These calculated values have been blurred a little, so none is exact

With approximate HSE06, we obtain for the nearest-neighbour pair of one N atom in place of a host O atom and one N atom in place of a host O atom in monoclinic ZrO2 (space group P21/c) a stabilization energy of the pair in N_O(+1) + N_O(+2) → N_O–N_O(+3) of 3.65 eV. Calculations on the Zn_Si-O_i complex in diamond cubic Si (space group Fd-3m) with approximate HSE06 yield a binding energy for Zn_Si(0) + O_i(0) → Zn_Si–O_i(0) of 0.77 eV. Calculations on a single La vacancy directly beside an empty O lattice site in rhombohedral LaAlO3 with approximate HSE06 yield a pair binding energy (v_La(0) + v_O(+2) → v_La–v_O(+2)) of 0.64 eV. With approximate r2SCAN, we obtain for interstitial Ga [+1] in SiO2 (α-quartz) a hopping barrier for long-range diffusion (along [0 0 1]) of 0.02 eV. With approximate r2SCAN, we obtain for mobile interstitial Cr in charge state +3 in Hf0.5Zr0.5O2 in hafnia's polar orthorhombic form, with Hf and Zr in alternate (001) planes (unpaired electrons: 3) a migration barrier (along [1 0 0]) of 3.47 eV. With approximate r2SCAN, we obtain for mobile interstitial Co, q = +2 in GeO2 (rutile, unpaired electrons: 1) (remark: By the program's test, r2SCAN's top is a crossing of two electronic states, and not a smooth saddle; If the spin changes on the way, to 3 unpaired electrons, the barrier in r2SCAN could be as low as 0.66 eV; If the spin changes on the way, to 3 unpaired electrons, the barrier in HSE06 could be as low as 0.41 eV) a migration energy (along [0 0 1]) of 1.58 eV. With approximate HSE06, we obtain for Al on Ga's site next to Li on Zn's site in InGaZnO4 (space group P2/m) (an ordered alloy) a fixed-charge binding energy (q = -1) of 0.03 eV. With approximate HSE06, we obtain for the Y_Hf substitutional defect adjacent to Si substituting for Hf in HfSiO4 (space group I41/amd) (remark: the host may rearrange around Si_Hf–Y_Hf(+1)) a transition level above valence band (+1/0) of 0.7 eV. With approximate HSE06, we obtain for the Ge_C-O_C pair in diamond (C) a charge-conserving binding energy for Ge_C(0) + O_C(-2) → Ge_C–O_C(-2) of 3.1 eV. With approximate HSE06, we obtain for the gallium vacancy beside magnesium at a gallium site in wurtzite GaN (remark: the host may rearrange around Mg_Ga–v_Ga(0); Mg_Ga–v_Ga can rearrange into a lower defect) a 0/-1 ionization level above the VBM of 1.49 eV. Calculations on P on Si's site next to a vacancy of O in zircon, ZrSiO4 with approximate HSE06 yield a binding energy at E_F = the valence band's top of -0.7 eV. With approximate HSE06, we obtain for a nearest-neighbor pair of a Mg atom occupying a Si site and C in place of one N atom in beta-Si3N4 (space group P63/m) (remark: C_N–Mg_Si can rearrange into a lower defect) a stabilization energy of the pair in C_N(+1) + Mg_Si(-1) → C_N–Mg_Si(0) of 1.45 eV. Calculations on a nearest-neighbor pair of a vacancy on the oxygen site and sulfur in place of one oxygen atom in monoclinic HfO2 (space group P21/c) with approximate HSE06 (remark: a level of S_O–v_O may be missing) yield a binding energy (attraction positive) for S_O(-1) + v_O(-1) → S_O–v_O(-2) of 0.67 eV. Calculations on N on O's site next to interstitial H in bixbyite Y2O3 with approximate HSE06 (remark: the host may rearrange around N_O–H_i(+5); N_O–H_i(+5) may not be converged) yield a binding energy with the Fermi level at the host's own trapped hole's level of -1.2 eV. With approximate r2SCAN, we obtain for vacancy-mediated B diffusion in SiC (space group P63mc) (4H, on C's site, paired with a vacancy of C, charge -1) an activation energy for migration (within the (0 0 1) plane) of 4.18 eV. With approximate r2SCAN, we obtain for interstitial N diffusion in GaAs (space group F-43m) (zinc-blende, charge -1) a diffusion barrier (in all three dimensions) of 1.44 eV. Calculations on the nearest-neighbour configuration of the W monovacancy and substitutional Nb on the W site in 2H-WSe2 with approximate HSE06 yield a binding energy associated with Nb_W(-1) + v_W(0) → Nb_W–v_W(-1) of 0.19 eV. With approximate HSE06, we obtain for substitutional Mg on the Al site next to Cl at a site normally held by O in α-Al2O3 a transition level below conduction band (+2/0) of 7.01 eV. Calculations on F_i in charge state -1 in SrTiO3 (tetragonal) with approximate r2SCAN yield a migration barrier (within the (1 1 0) plane) of 0.82 eV. With approximate r2SCAN, we obtain for diffusing Ag interstitials [+1] in In0.5Ga0.5As, with In and Ga in alternate (001) planes (the real alloy is mostly random) a migration barrier (in all three dimensions) of 0.29 eV. With approximate HSE06, we obtain for Ge on In's site next to Mo on In's site in bixbyite In2O3 (space group Ia-3) an energy lowering upon pairing, Ge_In(+1) + Mo_In(+3) → Ge_In–Mo_In(+4) of -0.75 eV. With approximate HSE06, we obtain for B on N's site next to Be on B's site in h-BN (space group P63/mmc) a -1/-2 thermodynamic level (from VBM) of 4.55 eV. Calculations on a single F interstitial and the B_Ge substitutional defect on neighbouring sites in germanium with approximate HSE06 yield an energy of the 0/-2 transition above the valence band top of 0.83 eV. Calculations on B_La + V_La complex in charge state -3 in La2O3 (hexagonal) with approximate HSE06 yield a migration energy (within the (0 0 1) plane) of 1.77 eV. Calculations on substitutional In on the Zn sublattice paired with S in place of one O atom in wurtzite ZnO with approximate HSE06 yield a binding energy of the complex formed via In_Zn(+1) + S_O(0) → In_Zn–S_O(+1) of -0.19 eV. Calculations on Ru on interstitial sites in the +2 charge state in bixbyite Sc2O3 with approximate r2SCAN (remark: At the highest saddle the closed shell isn't the lowest electronic state; If the spin changes on the way, to 2 unpaired electrons, the barrier in r2SCAN could be as low as 3.01 eV; If the spin changes on the way, to 2 unpaired electrons, the barrier in HSE06 could be as low as 3.08 eV) yield a long-range migration barrier (in all three dimensions) of 3.53 eV. With approximate HSE06, we obtain for C on N's site next to Y on Al's site in 2H-AlN a ε(0/-1) measured down from the conduction band edge of 3.39 eV. With approximate HSE06, we obtain for the Ca interstitial [+2] in Cu2O (cuprite) a kinetic barrier to long-range diffusion (in all three dimensions) of 0.24 eV. Calculations on interstitial vanadium diffusion in magnesium oxide (MgO) (charge state +2, unpaired electrons: 3) with approximate r²SCAN (remark: In r2SCAN a form with the displaced host atom further from the guest, or the host further rearranged, lies up to 0.2 eV below the lowest compact form) yield an E_mig for 3D diffusion of 1.1 eV. Calculations on Sn_Al + V_Al complex in charge state -2 in AlAs (zinc-blende) with approximate r2SCAN yield a migration barrier (in all three dimensions) of 2.24 eV. With approximate r2SCAN, we obtain for the N_O-V_O pair in the +1 charge state in β-Ga2O3 a migration barrier (along [0 1 0]) of 2.2 eV. With approximate HSE06, we obtain for N on O's site next to N on O's site in orthorhombic Si2N2O a (+2/+1) level measured from the valence band maximum of 0.37 eV.